Predictions of a model fitted to DFT for known or invented materials (not first-principles results)

[ML-r²SCAN+rVV10] C14H16O4As [C2/c]: hole effective mass = 9.7 m0
[ML-r²SCAN+rVV10] bilayer CrAgP2Se6 (remark: this method failed a lab check): separation energy per unit area = 0.262 J/m²